Surrogate-model predictions

At the surrogate HSE06 level, a defect pair of B at the Al position and C at the Al position in theta-Al2O3 (space group No. 12) (remark: shallow levels aren't counted) shows a (2+/+) CTL above the VBM of 0.67 eV.
According to estimated HSE06, a defect pair of Sb at the Ga position and Zn at the Ga position in beta-Ga2O3 (space group No. 12) has an association energy for Sb_Ga²⁺ + Zn_Ga⁻ -> (Sb_Ga-Zn_Ga)⁺ (positive = bound) of 0.95 eV.
According to surrogate HSE06, O migration by the interstitial mechanism in SiC (space group F-43m) (3C, charge -2) has a migration barrier of 3.01 eV.
At the ML-HSE06 level, a defect pair of Si at the N position and Cu in an interstitial position in hexagonal GaN shows an association energy for Si_N⁺ + Cu_i²⁺ -> (Si_N-Cu_i)³⁺ (positive = bound) of 0.05 eV.
According to ML-estimated HSE06, a defect pair of a substitutional Bi atom and Cr in an interstitial position in diamond cubic Si (space group No. 227) has an association energy for Bi_Si⁺ + Cr_i⁺ -> (Bi_Si-Cr_i)²⁺ (positive = bound) of -0.31 eV.
According to ML-predicted HSE06, Sc on Hf's site next to Si on O's site in monoclinic HfO2 (space group P21/c) has an association energy for Sc_Hf⁻ + Si_O⁴⁺ -> (Sc_Hf-Si_O)³⁺ (positive = bound) of 1.67 eV.
At the estimated r2SCAN level, S_i diffusion in garnet Y3Al5O12 (q = 0) shows a migration barrier of 0.85 eV.
At the surrogate HSE06 level, a defect pair of F at the As position and Hf at the Ga position in ZB GaAs (remark: shallow levels aren't counted) shows a (+/-) CTL above the VBM of 0.91 eV.
According to surrogate HSE06, C on N's site next to Na on Al's site in wurtzite AlN (space group P63mc) (remark: shallow levels aren't counted) has a (5+/4+) CTL above the VBM of 0.29 eV.
According to ML-predicted HSE06, Ba on La's site next to C on La's site in hexagonal La2O3 (space group P-3m1) has an association energy for neutral pair from neutral constituents (positive = bound) of 4.74 eV.
According to surrogate r2SCAN, B_i diffusion in zinc-blende GaP (q = +3) has a migration barrier of 1.28 eV.
According to ML-predicted HSE06, a defect pair of C at the O position and Cu at the Zn position in wurtzite ZnO (space group No. 186) has an association energy for C_O⁺ + Cu_Zn⁰ -> (C_O-Cu_Zn)⁺ (positive = bound) of 1.18 eV.